ML estimates for known or invented materials (not simulated directly)

Crystal; Space group; Method; Remark; Result
Nb3Ru/amorphous Al2O3 interface; -; ML-r2SCAN meta-GGA; "a learned potential made the glass; this method failed a lab check"; effective work function 3.9 eV
orthorhombic LuNiGa2; Cmcm, No. 63; ML-r2SCAN meta-GGA; -; resistivity at 300 K 18 μΩ cm